Estimated by a model fitted to DFT

ZrGe(010) on AgLaOS(001) | ML-estimated r2SCAN+rVV10 (remark: this method failed a lab check: work of separation) | separation work: 1.9 J m⁻²
P63/mmc Pm(0001) on P42/nmc HfO2(101) | ML-estimated r2SCAN+rVV10 (remark: this method failed a lab check: work of separation) | separation work: 1.9 J m⁻²
Hf<sub>3</sub>Al<sub>3</sub>C<sub>5</sub>(0001) on YPO<sub>4</sub>(100) | ML-estimated r2SCAN+rVV10 (remark: this method failed a lab check: work of separation) | separation work: 1.64 J m⁻²
ZnF<sub>2</sub>(100) on HfSiO<sub>4</sub>(110) | ML-estimated r2SCAN+rVV10 | separation work: 2.06 J m⁻²